Within ML-r2SCAN+rVV10, Sr₃PI₃(3 1 0) in #214 is found to have an estimated gap at face of 1.84 eV.